# Output of a DFT surrogate for known or invented materials

With ML-r2SCAN+rVV10, we obtain for (HfO2)0.497(La2O3)0.2(Al2O3)0.179(SiO2)0.124 glass (remark: a learned potential made the glass) a modulus of elasticity in tension of 110 GPa.
With ML-r2SCAN+rVV10, we obtain for FeCo3P2 (space group P4_2/mcm, No. 132) an estimated bandgap energy of 0.00 eV.
With ML-r2SCAN with HSE06 band edges, we obtain for HfW2 on Ga2AsSb(110) (remark: this method failed a lab check) an n-type SBH of 0.04 eV.
With ML-DFT (r2SCAN), we obtain for Y5Co4Ru2N (space group P-421m) a bulk modulus K of 106 GPa.
With ML-DFT (r2SCAN), we obtain for a (10-11)-oriented NiCO3 surface (space group P6_3/mmc, No. 194) an ionisation energy of 6.23 eV.
With ML-r2SCAN+rVV10, we obtain for Pt(001) on a ZnTiO3(0001) substrate (remark: this method failed a lab check) an interface separation energy of 1.26 J m-2.
With ML-r2SCAN+rVV10 with HSE06 band edges, we obtain for Se on Sb's site in Sb2S3 (space group P-1) (in the growth that favours it most) (remark: further charges may be stable) a formation energy with the Fermi level at midgap of 1.14 eV.
With ML-r2SCAN+U, we obtain for CuMgHgF6 (space group P42nm) a heat of formation of -2.42 eV per atom.
With ML-hybrid DFT (HSE06), we obtain for CdCu3O4 (space group Pmn21) a high-frequency dielectric constant ε∞ of 5.08.
With ML-DD-RSH-CAM with spin-orbit coupling, we obtain for Bi6IBr2Cl3O6 (space group Cm, No. 8) an estimated bandgap energy of 2.69 eV.
With ML-DFT (r2SCAN), we obtain for a (01-11)-oriented Sc5InN4 surface (space group R-3m, No. 166) a surface energy per unit area of 1.52 J m-2.
With ML-hybrid DFT (HSE06), we obtain for Tl3Ga2Se2S3 (space group I4/mcm, No. 140) a heat of formation of -0.57 eV per atom.
With ML-r2SCAN+rVV10, we obtain for Na(110) on a zinc blende-structured BN(110) substrate (remark: this method failed a lab check) an interface separation energy of 0.53 J m-2.
With ML-DFT (r2SCAN), we obtain for La2In3Ga4Al (space group P-4m2, No. 115) an estimated bandgap energy of 0.00 eV.
With ML-DFT (r2SCAN), we obtain for AlP(110) covered by RhSb an energy per unit interface area of 0.80 J m-2.
With ML-r2SCAN+rVV10, we obtain for Pt(111) on a Nb2C(01−11) substrate (remark: this method failed a lab check) an interface separation energy of 4.64 J m-2.
Calculations on La6U9V4O46 (space group C2/c, No. 15) with ML-DFT (r2SCAN) yield a bulk modulus K of 85 GPa.
Calculations on a-ZrO2 with an Ir3W overlayer with ML-DFT (r2SCAN) (remark: a learned potential made the glass; this method failed a lab check) yield a WF_eff of 4.62 eV.
Calculations on amorphous SiO2/HfO2 with an oxide layer of 75% Na and 25% In with ML-DFT (r2SCAN) (remark: a learned potential made the glass; this method failed a lab check; the HfO2 is largely crystalline) yield a ΔVt of -1.331 V.
Calculations on Sr2Ca4Ge3O12 (space group Pnna) with ML-DFT (r2SCAN) yield a conduction-band effective mass of 0.46 m_e.
With ML-DFT (r2SCAN), we obtain for (SiO2)0.674(La2O3)0.105(TeO2)0.155(ZrO2)0.066 glass (remark: a learned potential made the glass) a DC dielectric constant of 9.4.
Calculations on Y3TmBr4O4 (space group P4/nmm) with ML-r2SCAN and r2SCAN+rVV10 yield a static relative permittivity of 13.6.
Calculations on MgGaOSCl (space group C2/c) with ML-r2SCAN+rVV10 (remark: without LO-TO splitting) yield a highest-frequency Γ mode without LO–TO splitting of 698 1/cm.
Calculations on Ga9Ge7As19S65 glass with an ML model of a learned potential yield a ρ_mass of 2.86 g cm⁻³.
With ML-DD-RSH-CAM, we obtain for Cl_O in PbO (space group P4/nmm, No. 129) (remark: further charges may be stable) a donor level (1+/0) above Ev of 2.33 eV.
With ML-DFT (r2SCAN), we obtain for SrSbAsO6 (space group P312, No. 149) a high-frequency dielectric constant ε∞ of 3.25.
Calculations on Ca2Ce2Pa2CdO12 (space group P2_1, No. 4) with ML-hybrid DFT (HSE06) yield a heat of formation of -3.31 eV per atom.
With ML-hybrid DFT (HSE06), we obtain for K2CoF5 (space group Pmmm, No. 47) a high-frequency dielectric constant ε∞ of 2.16.
With ML-DFT (r2SCAN), we obtain for ZnS(001) covered by NiAl an energy per unit interface area of 1.15 J m-2.
Calculations on LiLuF4 (space group Pbcn) with ML-DFT (r2SCAN) yield a static relative permittivity of 7.9.
Calculations on ZnO(0001) covered by AuGa2 with ML-DFT (r2SCAN) yield an energy per unit interface area of 0.69 J m-2.
With ML-r2SCAN with HSE06's shift, we obtain for amorphous Ta51In49 oxide (remark: a learned potential made the glass; this method failed a lab check) an estimated Tauc optical gap of 4.17 eV.